{"compound": "LaPd5/Si(100) metal-semiconductor junction, with interfacial Se", "method": "ML-r²SCAN with HSE06 band edges", "remark": "this method failed a lab check", "electron barrier [eV]": 0.5}
{"compound": "ZrB12 on Ga2AsSb(001)", "method": "ML-r²SCAN with HSE06 band edges", "remark": "this method failed a lab check", "electron barrier [eV]": 0.1}
{"compound": "NbPt2/Si(111) metal-semiconductor junction, with interfacial Y", "method": "ML-r²SCAN with HSE06 band edges", "remark": "this method failed a lab check", "electron barrier [eV]": 0.6}
{"compound": "Ta5B6/diamond(111) metal-semiconductor junction", "method": "ML-r²SCAN with HSE06 band edges", "remark": "this method failed a lab check", "electron barrier [eV]": 4.4}
{"compound": "BaSi on GaN(0001)", "method": "ML-r²SCAN with HSE06 band edges", "remark": "this method failed a lab check", "electron barrier [eV]": 0.3}
{"compound": "ErH2 on AlN(10-10)", "method": "ML-r²SCAN with HSE06 band edges", "remark": "this method failed a lab check; 4f levels left out", "electron barrier [eV]": 2.2}
{"compound": "Ti3Pt5/SiGe(100) metal-semiconductor junction", "method": "ML-r²SCAN with HSE06 band edges", "remark": "this method failed a lab check", "electron barrier [eV]": 0.7}
{"compound": "HfRh/α-Ga2O3(11-20) metal-semiconductor junction", "method": "ML-r²SCAN with HSE06 band edges", "remark": "this method failed a lab check", "electron barrier [eV]": 0.3}
{"compound": "HfPd3/c-BN(001) metal-semiconductor junction", "method": "ML-r²SCAN with HSE06 band edges", "remark": "this method failed a lab check", "electron barrier [eV]": 3.3}
{"compound": "Y5Si3/β-Ga2O3(-201) metal-semiconductor junction", "method": "ML-r²SCAN with HSE06 band edges", "remark": "this method failed a lab check", "electron barrier [eV]": -0.2}
{"compound": "Pt3In/AlGaN2(10-10) metal-semiconductor junction", "method": "ML-r²SCAN with HSE06 band edges", "remark": "this method failed a lab check", "electron barrier [eV]": 2.4}
{"compound": "Sc5Si3 on Si(110), with segregated Ge", "method": "ML-r²SCAN with HSE06 band edges", "remark": "this method failed a lab check", "electron barrier [eV]": 0.3}